## Sr5As2S2 (space group P-4m2), Sr migration by the interstitial mechanism, charge: 2, path: the easiest
ML-r²SCAN+rVV10 on a learned potential's paths results
migration barrier: 0.64 eV

## crystalline Ta3ScN4/a-HfO2 gate stack
ML-r2SCAN results
remark: a learned potential made the glass; this method failed a lab check
effective workfunction Φ_eff: 4.08 eV

## amorphous Zn-Sn-Mg-O (cation ratio Zn:Sn:Mg = 67:23:10)
ML-r²SCAN+rVV10 results
remark: a learned potential made the glass
mass per unit volume: 5.73 g/cm3

## Cs6RbPuMgSeO7 (space group P2, No. 3)
ML-r²SCAN+rVV10 results
estimated E_gap: 1.30 eV

## CsK2Zr4Re2C5N4 (space group P63/mmc)
ML-r²SCAN+rVV10 results
estimated E_gap: 0.00 eV

## Ca12Sc3CrN12 (space group Imm2, No. 44)
ML-r2SCAN results
ε_inf: 6.16

## Bi4At3BrO4 (space group P21/m, No. 11)
ML-r²SCAN+rVV10 results
hole mass: 0.85 mₑ

## LiF2 (space group Pnnm, No. 58), neutral Li vacancy, Li-rich
ML-r²SCAN+rVV10 results
energy of formation: 7.62 eV